Neural-network predictions for real and hypothetical materials (not calculations).

When NaGaN4H8 (space group Pc) is calculated with ML-r²SCAN+rVV10 (remark: without LO-TO splitting), the highest-frequency Γ mode without LO–TO splitting is 3661 cm⁻¹.

We ran an ML model of a dielectric-dependent hybrid + SOC on the interface of KNbxSb1−xO3 (x = 0.75) with BaxPb1−xTiO3 (x = 0.5), (001) orientation, at the in-plane lattice constant of KTaO3 (remark: this method failed a lab check) and found that its hole barrier from KNb0.75Sb0.25O3 into Ba0.5Pb0.5TiO3 is -1.01 eV.